A fitted model's guesses for materials that may not exist (not simulated directly):

scandium silicide ScSi2 (space group I41/amd, #141), (112) facet
functional: ML-r2SCAN
work function Φ: 4.19 eV

Ir4Ga intermetallic (space group I4/mmm, #139), (001) facet
functional: ML-r2SCAN
work function Φ: 4.36 eV

Y3Ag2Au intermetallic (space group P-3m1, #164), (0001) facet
functional: ML-r2SCAN
work function Φ: 2.92 eV

Ge4Ca5(101) slab (space group C2/m, #12)
functional: ML-r2SCAN
work function Φ: 2.99 eV

NbPd5Zn intermetallic (space group I4/mmm, #139), (103) facet
functional: ML-r2SCAN
work function Φ: 4.61 eV

YAu4Ga2Al intermetallic (space group R-3m, #166), (01-12) facet
functional: ML-r2SCAN
work function Φ: 4.28 eV

Mg7MnIr7W21 intermetallic (space group Pm-3n, #223), (111) facet
functional: ML-r2SCAN
work function Φ: 4.24 eV

Ni2HfSn intermetallic (space group Fm-3m, #225), (111) facet
functional: ML-r2SCAN+rVV10
work function Φ: 4.81 eV